Estimates, from a fitted model

For each compound: ML-estimated photoelectric threshold [electronvolts]; ML-estimated ε_0; ML-estimated band gap [electron volts]; ML-estimated thermal conductivity [W/(cm K)]
SrBe$_{2}$P$_{2}$ (strontium beryllium phosphide), 4.18 13.9 1.65 0.079
FeInLuTe$_{3}$S, 5.20 18.2 0.77 0.009
Cs$_{2}$Ge$_{4}$S$_{7}$, 5.38 9.3 2.88 0.011
Na$_{2}$RbP (sodium rubidium phosphide), 2.23 15.0 1.12 0.012
K2HfC4N4I2, 6.84 6.8 3.98 0.013
Ga$_{3}$Zn$_{6}$S$_{5}$Cl$_{11}$, 7.85 6.8 4.01 0.014
ZrS$_{1.8}$Te$_{0.2}$, 6.36 33.5 1.05 0.036
F6K3Nd, 8.13 6.7 9.28 0.018
phosphorus(V) chloride, 8.01 4.28 3.66 0.012
LuCl$_{2}$ (lutetium chloride), 5.31 7.5 1.73 0.073
Cr$_{2}$MnBr$_{2}$Cl$_{6}$, 7.36 5.7 2.15 0.013
Tl$_{0.7}$K$_{0.3}$Cl (thallium potassium chloride), 6.47 18.2 3.80 0.0048
Cs$_{3}$Au$_{2}$I$_{9}$ (cesium gold iodide), 6.17 9.0 1.16 0.0042
Ga$_{0.98}$In$_{0.02}$P (gallium indium phosphide), 5.92 11.2 2.26 0.45
Al0.98Ga0.02P, 6.36 9.8 2.50 0.40
SmIn7Se3S9, 6.45 19.4 1.67 0.009
Ge$_{1.7}$Si$_{0.3}$SeS, 5.66 14.9 1.55 0.010
K$_{3}$Sb$_{2}$I$_{9}$ (P$\bar{3}$m1), 5.91 15.4 1.99 0.0034
K$_{3}$Fe$_{2}$S$_{4}$ (potassium iron sulfide), 4.56 9.4 1.28 0.027
Sn$_{5}$Cu$_{4}$K$_{5}$Cl$_{4}$O$_{17}$N, 6.66 7.8 2.47 0.020
CH$_{6}$NGeI$_{3}$, 5.48 6.0 1.59 0.011
Pb$_{3}$AgCu$_{5}$Se$_{3}$F$_{9}$, 5.44 15.0 1.85 0.0056
ScI3, 6.53 7.4 2.76 0.012
CdCsI$_{3}$ (cadmium cesium iodide), 6.28 8.6 3.25 0.0034
LuGe$_{2}$NCl$_{8}$, 8.28 5.6 4.66 0.011
Ho$_{0.3}$In$_{0.7}$I$_{3}$ (holmium indium iodide), 6.62 7.2 2.48 0.0043
SrPtO3, 5.99 13.5 1.76 0.054